Estimated by a model fitted to DFT

Fm-3m Cu(111) on R-3m KSmS2(10-11) by surrogate r²SCAN+rVV10 (remark: this method failed a lab check: work of separation) -> work of separation 0.8 J/m²
Cmcm VB(010) on Pnma PtSi(100) by surrogate r²SCAN+rVV10 -> work of separation 4.2 J/m²
platinum silicide (100) (Pnma) grown on tungsten disilicide (101) (I4/mmm) by surrogate r²SCAN+rVV10 -> work of separation 3.1 J/m²
cadmium sulfide (10-10) (P6<sub>3</sub>mc) grown on zinc thioaluminate (111) (Fd-3m) by surrogate r²SCAN+rVV10 -> work of separation 1 J/m²
boron phosphide (110) (F-43m) grown on zinc sulfide (100) (F-43m) by surrogate r²SCAN+rVV10 -> work of separation 1.2 J/m²
molybdenum(100) (Im-3m) grown on palladium sulfide (101) (P4<sub>2</sub>/m) by surrogate r²SCAN+rVV10 (remark: this method failed a lab check: work of separation) -> work of separation 3.9 J/m²
TiRu(100) (Pm-3m) grown on rhodium silicide (100) (P2<sub>1</sub>3) by surrogate r²SCAN+rVV10 -> work of separation 4 J/m²
Nb<sub>5</sub>Se<sub>4</sub>(110) (I4/m) grown on scandium monogermanide (111) (Cmcm) by surrogate r²SCAN+rVV10 -> work of separation 1.3 J/m²
NbAu<sub>2</sub>(10-10) (P6/mmm) grown on chromium(110) (Im-3m) by surrogate r²SCAN+rVV10 -> work of separation 4.3 J/m²
chromium monoboride (111) (Cmcm) grown on calcium orthostannate (101) (Pbam) by surrogate r²SCAN+rVV10 (remark: this method failed a lab check: work of separation) -> work of separation 1.5 J/m²
Pm-3m VTc(111) on R-3m KTbS2(0001) by surrogate r²SCAN+rVV10 (remark: this method failed a lab check: work of separation) -> work of separation 0.5 J/m²
P4/nmm Bi2OS2(001) on P42/mnm GeO2(100) by surrogate r²SCAN+rVV10 -> work of separation 0.4 J/m²
Cmcm CaTi2O4(001) on P-6m2 NbN(10-10) by surrogate r²SCAN+rVV10 -> work of separation 2.2 J/m²
platinum(111) (Fm-3m) grown on cesium hexafluorogermanate (111) (Fm-3m) by surrogate r²SCAN+rVV10 (remark: this method failed a lab check: work of separation) -> work of separation 0.3 J/m²
molybdenum disilicide (001) (I4/mmm) grown on platinum manganese (110) (P4/mmm) by surrogate r²SCAN+rVV10 -> work of separation 3.5 J/m²
LaZn<sub>5</sub>(10-10) (P6/mmm) grown on Bi<sub>2</sub>GeO<sub>5</sub>(110) (Cmc2<sub>1</sub>) by surrogate r²SCAN+rVV10 (remark: this method failed a lab check: work of separation) -> work of separation 2.3 J/m²